Ti5Al4Mn in P4/mmm by ML-r2SCAN -> imaginary dielectric function ε2 (interband only) at 1.5 eV 24
Pd₈In₄Zn₃ScSr₄ in P4̄3m, No. 215 by ML-r2SCAN -> imaginary dielectric function ε2 (interband only) at 1.5 eV 18
Pd₅Ba₂Si₄ in Cmce, No. 64 by ML-r2SCAN -> imaginary dielectric function ε2 (interband only) at 1.5 eV 17
Sc3Ba in Pnma by ML-r2SCAN -> imaginary dielectric function ε2 (interband only) at 1.5 eV 22